W4B4Se11S (space group P31) | ML-r2SCAN+rVV10 | predicted dE_g/d ln V 2.0 eV
orthorhombic Na9Co2O7 (space group Pca2_1, #29) | ML-r2SCAN+U | predicted dE_g/d ln V 0.3 eV
orthorhombic KV2O4 (space group Pmmn, #59) | ML-r2SCAN+U | predicted dE_g/d ln V 0.9 eV
orthorhombic NaZnGeO3(OH) (space group P2_12_12_1, #19) | ML-r2SCAN | predicted dE_g/d ln V -1.6 eV
CaLaCoNbO6 (space group P1) | ML-r2SCAN+U | predicted dE_g/d ln V 3.3 eV
KAu3Se2 (space group P-3m1) | ML-r2SCAN+rVV10 | predicted dE_g/d ln V 3.8 eV
Pb3S2O8 (space group Pmm2) | ML-r2SCAN+U | predicted dE_g/d ln V -2.1 eV
Ba2YTaO6 (space group P-1) | ML-r2SCAN | predicted dE_g/d ln V -2.9 eV
Bi3NbO7 (space group Pm) | ML-r2SCAN+U | predicted dE_g/d ln V 1.8 eV
trigonal Al5P3Se3 (space group P-3m1, #164) | ML-r2SCAN+rVV10 | predicted dE_g/d ln V 2.7 eV
monoclinic MnTiO4 (space group P2_1/c, #14) | ML-r2SCAN+U | predicted dE_g/d ln V -4.1 eV
monoclinic YInTeS2 (space group P2_1/m, #11) | ML-r2SCAN+rVV10 | predicted dE_g/d ln V 1.8 eV
triclinic LaAg(MoO4)2 (space group P-1, #2) | ML-r2SCAN | predicted dE_g/d ln V 4.2 eV
triclinic K4BeP14 (space group P1, #1) | ML-r2SCAN | predicted dE_g/d ln V 1.1 eV
triclinic ZnAuGaS3 (space group P1, #1) | ML-r2SCAN+rVV10 | predicted dE_g/d ln V -2.2 eV
In4Mo4O11 (space group C2/m) | ML-r2SCAN+U | predicted dE_g/d ln V 1.9 eV
monoclinic dysprosium(III) tungstate (space group C2/c, #15) | ML-r2SCAN (remark: 4f levels left out) | predicted dE_g/d ln V -0.8 eV
RaMnS3 (space group P63/mmc) | ML-r2SCAN | predicted dE_g/d ln V 1.5 eV
rhombohedral LiLaSe2 (space group R-3m, #166) | ML-r2SCAN | predicted dE_g/d ln V 3.5 eV
monoclinic MnHfO4 (space group P2/c, #13) | ML-r2SCAN+U | predicted dE_g/d ln V -3.6 eV
tetragonal calcium selenate (space group I4_1/amd, #141) | ML-r2SCAN | predicted dE_g/d ln V -3.0 eV
trigonal Zn9Te8As2S4 (space group P-3m1, #164) | ML-r2SCAN | predicted dE_g/d ln V 0.6 eV
monoclinic Y2CoVN4 (space group P2_1, #4) | ML-r2SCAN | predicted dE_g/d ln V 1.2 eV
C3H5KO4 (space group P21/c) | ML-r2SCAN+rVV10 | predicted dE_g/d ln V 0.3 eV
cubic Sc2YCuSe5 (space group F23, #196) | ML-r2SCAN | predicted dE_g/d ln V 1.9 eV
La2FeTcO6 (space group C2/m) | ML-r2SCAN+U | predicted dE_g/d ln V 1.4 eV
monoclinic C2H6ClN3OS (space group P2_1/c, #14) | ML-r2SCAN+rVV10 | predicted dE_g/d ln V 1.0 eV
monoclinic Ba2Lu(GaO3)2Cl (space group P2_1/m, #11) | ML-r2SCAN | predicted dE_g/d ln V -3.5 eV
trigonal EuMg2Bi2 (space group P-3m1, #164) | ML-r2SCAN+rVV10 | predicted dE_g/d ln V 0.9 eV
ZnSbF5 (space group C2/c) | ML-r2SCAN | predicted dE_g/d ln V -0.7 eV
rhombohedral TlDyS2 (space group R-3m, #166) | ML-r2SCAN+rVV10 (remark: 4f levels left out) | predicted dE_g/d ln V 3.7 eV